Calculated results with some random noise added

m-HfO2, Si_Hf substitutional defect immediately neighbouring the Cu interstitial
functional: approximate HSE06
0/-1 charge-state transition energy above the VBM: 4.24 eV